Task: estimate the ML-r2SCAN+rVV10 with HSE06 band edges result for Sb on Zn's site in ZnSb2O4 in P21/c (remark: further charges may be stable).
Answer: acceptor level (-1/0) above Ev 3.01 eV

Q: What does ML-HSE06 give for vanadium replacing Hf in trigonal HfS2 in P-3m1 (remark: further charges may be stable)?
A: The acceptor level (-1/0) above Ev is 0.41 eV.

Task: estimate the ML-HSE06 result for Li replacing Cd in monoclinic Cd2(SO4)(OH)2 in C2/c (remark: further charges may be stable).
Answer: acceptor level (-1/0) above Ev 0.90 eV

Q: What does ML-r2SCAN with HSE06 band edges give for a Na vacancy in tetragonal La2Na2O2TeSe in P4mm (remark: further charges may be stable)?
A: The acceptor level (-1/0) above Ev is 0.21 eV.